Output of a DFT surrogate for possibly hypothetical materials:

When PdNb2O6 (Cc) is calculated with ML-r2SCAN meta-GGA, the energy separation to the next conduction band is 0.15 eV.